Machine-learning estimates, not calculations

- baddeleyite-type hafnium oxide, Li$_{Hf}$-F$_{O}$: ML-estimated DFT-HSE06 (remark: shallow levels aren't counted) (+/0) charge transition level above the VBM 0.82 eV
- cubic BAs (space group F-43m), Al on B's site next to interstitial C: estimated DFT-HSE06 (remark: shallow levels aren't counted) (2+/0) charge transition level above the VBM 0.21 eV
- aluminum nitride (AlN), Be$_{i}$-Ca$_{Al}$: ML-predicted DFT-HSE06 (remark: shallow levels aren't counted) (+/-) charge transition level above the VBM 4.56 eV
- gallium nitride (GaN), Ni$_{i}$-Be$_{i}$: estimated DFT-HSE06 (remark: shallow levels aren't counted) (4+/3+) charge transition level above the VBM 0.06 eV
- α-alumina (space group #167), S$_{O}$-Be$_{Al}$: ML-predicted DFT-HSE06 (remark: shallow levels aren't counted) (5+/3+) charge transition level above the VBM 0.41 eV
- α-quartz SiO2 (space group P3221), Lu on Si's site next to Sr on Si's site: estimated DFT-HSE06 (remark: shallow levels aren't counted) (2-/3-) charge transition level above the VBM 4.65 eV
- zinc selenide (ZnSe), Ga$_{Zn}$-Cl$_{Se}$: ML-predicted DFT-HSE06 (remark: shallow levels aren't counted) (2+/0) charge transition level above the VBM 1.76 eV
- 4H-SiC (space group P63mc), Pd on C's site next to interstitial H: ML-DFT-HSE06 (remark: shallow levels aren't counted) (2+/+) charge transition level above the VBM 0.37 eV
- alpha-tin monoxide (space group #129), W$_{Sn}$-F$_{O}$: surrogate DFT-HSE06 (remark: shallow levels aren't counted) (3+/2+) charge transition level above the VBM 0.2 eV
- tungstenite (tungsten disulfide) (space group #194), Cd$_{W}$-Ag$_{W}$: ML-predicted DFT-HSE06 (remark: shallow levels aren't counted) (2-/3-) charge transition level above the VBM 1.25 eV
- wurtzite beryllium oxide, Na$_{i}$-F$_{O}$: ML-DFT-HSE06 (remark: shallow levels aren't counted) (0/2-) charge transition level above the VBM 8.01 eV
- MgO (space group Fm-3m), In on Mg's site next to interstitial Fe: ML-predicted DFT-HSE06 (remark: shallow levels aren't counted) (0/-) charge transition level above the VBM 6.36 eV
- monoclinic ZrO2 (space group P21/c), Al on Zr's site next to O on Zr's site: ML-estimated DFT-HSE06 (remark: shallow levels aren't counted) (3-/5-) charge transition level above the VBM 4.44 eV
- cuprous oxide (Cu$_{2}$O) (space group #224), Mn$_{i}$-In$_{Cu}$: surrogate DFT-HSE06 (remark: shallow levels aren't counted) (3+/2+) charge transition level above the VBM 0.08 eV
- hafnium silicate (HfSiO$_{4}$) (space group #141), P$_{Hf}$-Cu$_{Hf}$: ML-predicted DFT-HSE06 (remark: shallow levels aren't counted) (2+/+) charge transition level above the VBM 0.05 eV
- hexagonal boron nitride, O$_{N}$-Ga$_{B}$: surrogate DFT-HSE06 (remark: shallow levels aren't counted) (+/0) charge transition level above the VBM 3.28 eV
- 2H-molybdenum disulfide (space group #194), Cl$_{i}$-In$_{Mo}$: ML-estimated DFT-HSE06 (remark: shallow levels aren't counted) (0/-) charge transition level above the VBM 0.09 eV
- β-gallium oxide (space group #12), Te$_{O}$-Al$_{Ga}$: ML-predicted DFT-HSE06 (remark: shallow levels aren't counted) (4+/2+) charge transition level above the VBM 0.91 eV
- β-silicon nitride (space group #176), Sn$_{Si}$-Fe$_{Si}$: estimated DFT-HSE06 (remark: shallow levels aren't counted) (-/2-) charge transition level above the VBM 3.9 eV
- rutile (titanium dioxide), Mn$_{i}$-N$_{O}$: ML-predicted DFT-HSE06 (remark: shallow levels aren't counted) (+/0) charge transition level above the VBM 2.46 eV
- germanium (Ge), Te$_{Ge}$-C$_{Ge}$: surrogate DFT-HSE06 (remark: shallow levels aren't counted) (2+/+) charge transition level above the VBM 0.37 eV
- C-type scandium oxide, H$_{i}$-Cu$_{Sc}$: surrogate DFT-HSE06 (remark: shallow levels aren't counted) (2+/+) charge transition level above the VBM 0.25 eV
- gallium arsenide (GaAs), Cl$_{i}$-Vac$_{Ga}$: ML-estimated DFT-HSE06 (remark: shallow levels aren't counted) (0/-) charge transition level above the VBM 0.34 eV
- ordered Hf$_{0.5}$Zr$_{0.5}$O$_{2}$ (space group #7), Ge$_{Hf}$-Be$_{Hf}$, an ordered alloy: ML-predicted DFT-HSE06 (remark: shallow levels aren't counted) (+/0) charge transition level above the VBM 0.87 eV